Surrogate-model predictions.

Calculations on aluminum antimonide (100) covered by cubic copper(I) iodide (110), fit 2 with ML-r²SCAN+rVV10 with HSE06 band edges yield a valence band offset of CuI with respect to AlSb of -0.44 eV.

Calculations on iridium (100)/ML gallium(II) sulfide with ML-r²SCAN+rVV10 yield an unrelaxed separation energy per unit area of 1.44 J/m².